Calculated results with some random noise added

- monoclinic Ga2O3, beryllium on the gallium site neighboring a gallium-site vacancy: approximate HSE06 (remark: Be_Ga–v_Ga(-4) may not be converged; Be_Ga–v_Ga can rearrange into a lower defect; v_Ga can rearrange into a lower defect) E_bind (Be_Ga[1-] + V_Ga[3-] → (Be_Ga–V_Ga)[4-], positive if bound) -1.09 eV